These calculated values have been blurred a little, so none is exact.

Going by approximate r2SCAN meta-GGA, the unrelaxed work of separation for a-ZrO2 covered by crystalline CrNi, with 2 O/nm² at the interface (remark: a learned potential made the glass) should be about 3.5 J/m².
Approximate r2SCAN meta-GGA puts the unrelaxed work of separation for a-ZrO2 covered by TiZr (remark: a learned potential made the glass) at 4.13 J/m².
The unrelaxed work of separation that approximate r²SCAN+rVV10 assigns to 1L-WSSe (S side down)/tantalum(110) is about 2.13 J/m².
Turning to 1L-PbI2/Cu3Au(111), the approximate r²SCAN+rVV10 unrelaxed work of separation amounts to 0.5 J/m².
For Hf3Sb on amorphous ZrO2 (remark: a learned potential made the glass), the approximate r2SCAN meta-GGA unrelaxed work of separation is about 1.92 J/m².
Result for Mo3Tc on amorphous HfO2 (remark: a learned potential made the glass), approximate r2SCAN meta-GGA level, unrelaxed work of separation: 2.7 J/m².
Our approximate r2SCAN meta-GGA estimate of the unrelaxed work of separation for a-HfO2 covered by crystalline Zr3WN4, with 7 O/nm² at the interface (remark: a learned potential made the glass) is about 4.79 J/m².
The short answer is that the approximate r2SCAN meta-GGA unrelaxed work of separation for a-Al2O3 covered by largely disordered cadmium, with 4.5 O/nm² at the interface (remark: a learned potential made the glass) is 3.0 J/m².
Approximate r²SCAN+rVV10 puts the unrelaxed work of separation for monolayer TiS3 on Mo(110) (remark: the sheet didn't stay whole) at about 5.9 J/m².
